# Machine-learning estimates for known or invented materials (not first-principles results)

orthorhombic Sc-In-Sn compound Sc3In4Sn (space group Cmcm) | ML-DFT-r2SCAN | N(EF) with SOC 0.521 per eV per atom
rhombohedral NbCo3Ge5Pd3 (space group R3m) | ML-DFT-r2SCAN | transverse sound velocity 2.55 km s⁻¹